Machine-learning estimates, not calculations

zinc-blende InP, Re at a site normally held by In adjacent to the Ga-on-P substitution by ML-HSE06 → pair binding energy (Ga_P(0) + Re_In(+1) → Ga_P–Re_In(+1)) 1.23 eV
h-BN [P63/mmc], Sb on B's site next to Sr on B's site by ML-predicted HSE06 → binding energy when E_F lies at the conduction band's bottom 0.02 eV
β-Ga2O3, Mn on Ga's site next to interstitial Ga by surrogate HSE06 → binding energy (positive if they attract) (between neutral defects) 2.5 eV
romarchite (SnO), first-neighbour pair formed by Be on the Sn sublattice and Ta substituting for Sn by surrogate HSE06 → stabilization energy of the pair in Be_Sn(0) + Ta_Sn(+1) → Be_Sn–Ta_Sn(+1) 0.16 eV
rutile TiO2, Ag at a Ti site paired with a Cl atom at an interstitial site by ML-HSE06 → binding energy for E_F pinned at the host's own trapped hole's level 0.48 eV
monoclinic HfO2, Ba on Hf's site next to interstitial N by ML-estimated HSE06 → binding energy (Fermi level at the host's own trapped hole's level) 0.54 eV
zinc-blende SiC, Cu at an interstitial site adjacent to the Cl_C substitutional defect by ML-estimated HSE06 → binding energy (positive if they attract) (Fermi level at mid-gap) 0.09 eV
monoclinic ZrO2, single Ag atom replacing Zr directly beside one Hf atom in place of a host Zr atom by estimated HSE06 → equilibrium binding energy at the conduction band's bottom 0.06 eV
α-Al2O3, Li on Al's site next to interstitial O by ML-HSE06 → binding energy of the pair in charge state +2 1.48 eV
silicon, one Na atom in an interstitial position adjacent to the Ni interstitial by ML-estimated HSE06 → defect-pair binding energy for Na_i(+1) + Ni_i(0) → Na_i–Ni_i(+1) 0.06 eV
germanium, interstitial Cr atom paired with C at a site normally held by Ge at nearest-neighbour distance by ML-HSE06 → energy released by the reaction C_Ge(0) + Cr_i(+1) → C_Ge–Cr_i(+1) 0.17 eV
β-Si3N4 [P63/m], complex of an iron atom occupying a silicon site and interstitial oxygen by estimated HSE06 → binding energy of the 0 complex 0.79 eV